Estimates, from a fitted model

# ML-estimated band gap [electronvolts]; ML-estimated highest zone-center phonon frequency [cm⁻¹]
GaTlCu$_{2}$F$_{2}$O$_{3}$ 2.36 791
Pb$_{0.98}$Sr$_{0.02}$Te 0.34 34.0
SbTlGe$_{3}$Se$_{8}$ 1.67 307
K2Te2Br3I3 [Pm-3m] 1.61 190
Ba$_{2}$SrTeO$_{6}$ [I4/m, #87] 4.16 741
Ti$_{0.94}$Sn$_{0.06}$O$_{2}$ 3.22 832
Ca0.75Ba0.25Cr2O4 [Fd-3m] 2.57 688
NaCl$_{0.4}$Br$_{0.6}$ 7.18 176
CaFeS2O6 3.39 1097
ScNO$_{3}$ 3.91 1255
Na$_{0.96}$Li$_{0.04}$Hg$_{2}$IO$_{2}$ [P6$_{2}$22, #180] 2.50 616
Ba$_{4}$As$_{0.78}$P$_{1.82}$ 0.93 241
Y$_{4}$Zr$_{2}$Ta$_{3}$Ag$_{9}$S$_{22}$ 1.47 399
Mo0.97Pb2W0.03O5 4.13 917
Rb$_{2}$AgBiI$_{2}$Br$_{3.6}$Cl$_{0.4}$ 2.14 193
Rb$_{3}$PrBr$_{6}$ [Fm$\bar{3}$m, #225] 5.02 172